Rough figures, taken from calculations and perturbed at random.

Applied to S_Ge on the film side of the a-Ti0.50(Si,Ge)0.50/Si0.5Ge0.5 contact (wide sample 3, site 3, neighbors: 4 Ti + 3 Si), approximate r2SCAN (Ansatz, on VASP's structure) gives the ΔSBH for electrons as about 0.02 eV.
Going by approximate HSE06 (VASP, unrelaxed, k points: 4), the ΔSBH for electrons for the arsenic dopant replacing silicon at site 1 of atomic plane 1 (coordinated by 4 Si) at the interface between silicon and amorphous Pt0.50Si0.50, sample 1 should be about -0.47 eV.
Q: What is the approximate HSE06 with spin–orbit coupling ΔSBH for electrons for Sb for Si in the film (site 22, with 7 Ti, 1 Ge and 1 Si as neighbours) at a contact of amorphous Ti0.50(Si,Ge)0.50 on Si0.5Ge0.5, wide sample 4? A: about -0.1 eV.
Note on the phosphorus interstitial at site 2 (3 Ti and 5 Si neighbours) in an amorphous Ti0.50Si0.50 contact layer on silicon (sample 23): ΔSBH for electrons with approximate r2SCAN (VASP, unrelaxed, k points: 4) is 0.13 eV.
The approximate r2SCAN (Ansatz, unrelaxed) data give the ΔSBH for electrons for B for Si in plane 3 (site 1, with 4 Si as neighbours) at a contact of amorphous Ti0.50Si0.50 on Si, sample 28 as 0.4 eV.
For the ΔSBH for electrons of Ga-doped a-Ti0.50(Si,Ge)0.50/Si0.5Ge0.5 contact sample 13 (dopant on Si site 1, plane 2, coordination: 1 Ge + 3 Si), approximate HSE06 with spin–orbit coupling yields 0.3 eV.
[approximate r2SCAN (VASP, relaxed)] The ΔSBH for electrons for the boron dopant replacing silicon at site 1 of atomic plane 4 (coordinated by 4 Si) at the interface between silicon and amorphous Ti0.50Si0.50, sample 9 is about 0.6 eV.
The approximate HSE06 with spin–orbit coupling functional places the ΔSBH for electrons for the gallium interstitial at site 2 (1 Ti and 5 Ge neighbours) in an amorphous Ti0.50Ge0.50 contact layer on germanium (sample 1) at -0.03 eV.
